Approximate values from a learned model for real and hypothetical materials (not first-principles results).

With ML-HSE06+SOC, we obtain for the Zn0.125Cd0.6875Mg0.1875S/In0.3125Ga0.6875As heterojunction, (001) orientation, at the in-plane lattice constant of GaAs (remark: this method failed a lab check) an electron barrier from the first layer into the second of 0.00 eV. Calculations on the In0.6875Al0.0625Ga0.25P/In0.125Al0.875As0.6875P0.3125 heterojunction, (001) orientation, at the in-plane lattice constant of GaAs with ML-HSE06+SOC (remark: this method failed a lab check) yield an electron barrier from the first layer into the second of 0.06 eV.